A fitted model's guesses.

GaAs (111)B/As2Te3 (201) heterostructure; ML-r²SCAN+rVV10 with HSE06 band edges; valence band discontinuity ΔEv (positive if higher in GaAs): 0.50 eV
LiCl (100)/NbFeSb (110) heterostructure; ML-r²SCAN+rVV10 with HSE06 band edges; valence band discontinuity ΔEv (positive if higher in LiCl): -4.27 eV
cubic ZnS (110)/CsF (110) heterostructure, fit 3; ML-r²SCAN+rVV10 with HSE06 band edges; valence band discontinuity ΔEv (positive if higher in ZnS): 2.41 eV
F-43m GaP(100) on R3m GeTe(11-20); ML-r²SCAN+rVV10 with HSE06 band edges; valence band discontinuity ΔEv (positive if higher in GaP): -0.83 eV
InBO3 (10-11)/tetragonal GeO2 (100) heterostructure; ML-r²SCAN+rVV10 with HSE06 band edges; valence band discontinuity ΔEv (positive if higher in InBO3): 0.85 eV
BiFeO3 (11-20)/Ba2PbO4 (110) heterostructure, fit 2; ML-r²SCAN+rVV10 with HSE06 band edges; valence band discontinuity ΔEv (positive if higher in BiFeO3): 0.26 eV
CdTe (110)/YCrO3 (100) heterostructure; ML-r²SCAN+rVV10 with HSE06 band edges; valence band discontinuity ΔEv (positive if higher in CdTe): 1.44 eV
cubic HfO2 (111)/Mg3Nb6O11 (0001) heterostructure; ML-r²SCAN+rVV10 with HSE06 band edges; valence band discontinuity ΔEv (positive if higher in HfO2): -4.57 eV
AgAlSe2 (110)/Cu2ZnSiTe4 (001) heterostructure; ML-r²SCAN+rVV10 with HSE06 band edges; valence band discontinuity ΔEv (positive if higher in AgAlSe2): -1.37 eV
P4/nmm LaOF(101) on F-43m AlP(110); ML-r²SCAN+rVV10 with HSE06 band edges; valence band discontinuity ΔEv (positive if higher in LaOF): -2.39 eV
K3P (10-10)/ScPO4 (100) heterostructure; ML-r²SCAN+rVV10 with HSE06 band edges; valence band discontinuity ΔEv (positive if higher in K3P): 5.05 eV
P-4m2 CdZnTe2(001) [zincblende (100)] on Pnma Ca2Si(100); ML-r²SCAN+rVV10 with HSE06 band edges; valence band discontinuity ΔEv (positive if higher in CdZnTe2): -0.83 eV
KAgO (101)/Ag2ZnSiS4 (010) heterostructure; ML-r²SCAN+rVV10 with HSE06 band edges; valence band discontinuity ΔEv (positive if higher in KAgO): 0.91 eV
CaWO4 (001)/BP (110) heterostructure; ML-r²SCAN+rVV10 with HSE06 band edges; valence band discontinuity ΔEv (positive if higher in CaWO4): -3.75 eV
KNiF3 (100)/Cu3TaSe4 (110) heterostructure; ML-r²SCAN+rVV10 with HSE06 band edges; valence band discontinuity ΔEv (positive if higher in KNiF3): -2.57 eV
P63/mmc YCuO2(11-20) on Immm Sr2PdO3(001); ML-r²SCAN+rVV10 with HSE06 band edges; valence band discontinuity ΔEv (positive if higher in YCuO2): 0.15 eV
Fm-3m ZrO2(110) on Cmc21 Ge2ON2(110); ML-r²SCAN+rVV10 with HSE06 band edges; valence band discontinuity ΔEv (positive if higher in ZrO2): -0.57 eV
GaAs (110)/GdTaO4 (010) heterostructure, fit 2; ML-r²SCAN+rVV10 with HSE06 band edges (remark: 4f levels left out); valence band discontinuity ΔEv (positive if higher in GaAs): 4.02 eV
Sr3P2O8 (0001)/Ag2O3 (110) heterostructure; ML-r²SCAN+rVV10 with HSE06 band edges; valence band discontinuity ΔEv (positive if higher in Sr3P2O8): 0.05 eV
MgF2 (110)/BaSnO3 (100) heterostructure; ML-r²SCAN+rVV10 with HSE06 band edges; valence band discontinuity ΔEv (positive if higher in MgF2): -3.17 eV
Mg2Si (110)/HgCdTe2 (100) [zincblende (110)] heterostructure, fit 2; ML-r²SCAN+rVV10 with HSE06 band edges; valence band discontinuity ΔEv (positive if higher in Mg2Si): 0.63 eV
YN (100)/SnF4 (001) heterostructure; ML-r²SCAN+rVV10 with HSE06 band edges; valence band discontinuity ΔEv (positive if higher in YN): 4.97 eV
Ga2Te5 (121)/CaMg2As2 (0001) heterostructure; ML-r²SCAN+rVV10 with HSE06 band edges; valence band discontinuity ΔEv (positive if higher in Ga2Te5): -0.67 eV
Bi2MgO6 (100)/RbCaF3 (110) heterostructure, fit 3; ML-r²SCAN+rVV10 with HSE06 band edges; valence band discontinuity ΔEv (positive if higher in Bi2MgO6): 1.92 eV
cubic SrZrO3 (110)/trigonal SiO2 (01-11) heterostructure, fit 2; ML-r²SCAN+rVV10 with HSE06 band edges; valence band discontinuity ΔEv (positive if higher in SrZrO3): 1.50 eV
P4/nmm PrOCl(001) on C2/c Ta2O5(111); ML-r²SCAN+rVV10 with HSE06 band edges (remark: 4f levels left out); valence band discontinuity ΔEv (positive if higher in PrOCl): 0.11 eV
CuAlTe2 (110)/SrF2 (110) heterostructure; ML-r²SCAN+rVV10 with HSE06 band edges; valence band discontinuity ΔEv (positive if higher in CuAlTe2): 5.73 eV
SrN2O6 (110)/cubic SrZrO3 (100) heterostructure; ML-r²SCAN+rVV10 with HSE06 band edges; valence band discontinuity ΔEv (positive if higher in SrN2O6): -2.19 eV
SrS2 (100)/Cu2ZnSnS4 (100) heterostructure; ML-r²SCAN+rVV10 with HSE06 band edges; valence band discontinuity ΔEv (positive if higher in SrS2): 0.19 eV
Fm-3m KCl(100) on Cm InGa3N4(010) [wurtzite (11-20)]; ML-r²SCAN+rVV10 with HSE06 band edges; valence band discontinuity ΔEv (positive if higher in KCl): -2.81 eV
Ta3N5 (001)/Si2N2O (010) heterostructure; ML-r²SCAN+rVV10 with HSE06 band edges; valence band discontinuity ΔEv (positive if higher in Ta3N5): 0.65 eV
Ca2ZnN2 (001)/BaSrTi2O6 (100) [perovskite (110)] heterostructure; ML-r²SCAN+rVV10 with HSE06 band edges; valence band discontinuity ΔEv (positive if higher in Ca2ZnN2): 2.73 eV